Estimated by a model fitted to DFT

Formula & Functional & Remark & Result \\
\hline
V$_3$B$_4$(001) covered by Y$_2$BiO$_2$(001) & estimated r2SCAN+rVV10 & - & ideal work of separation (W$_{sep}$) 2.55 J/m^2 \\
RbSmO$_2$(0001) covered by CdBr$_2$(0001) & estimated r2SCAN+rVV10 & - & ideal work of separation (W$_{sep}$) 0.26 J/m^2 \\
Cs$_2$Se$_3$(010) covered by ScSb(100) & estimated r2SCAN+rVV10 & this method failed a lab check: work of separation & ideal work of separation (W$_{sep}$) 0.32 J/m^2 \\
Ti$_3$InN(110) covered by TiN(100) & estimated r2SCAN+rVV10 & - & ideal work of separation (W$_{sep}$) 3.55 J/m^2 \\
TeO$_2$(110) covered by Nd$_2$O$_3$(0001) & estimated r2SCAN+rVV10 & - & ideal work of separation (W$_{sep}$) 0.99 J/m^2 \\
BaSnO$_3$(100) covered by cubic CuI(110) & estimated r2SCAN+rVV10 & - & ideal work of separation (W$_{sep}$) 0.7 J/m^2 \\
Pm-3m Ni3Si(110) on Fd-3m Ge(111) & estimated r2SCAN+rVV10 & this method failed a lab check: work of separation & ideal work of separation (W$_{sep}$) 3.33 J/m^2 \\
KMgF$_3$(110)–Cd(0001) interface & estimated r2SCAN+rVV10 & this method failed a lab check: a work of adhesion's change between two substrates & separation work 0.36 J/m^2 \\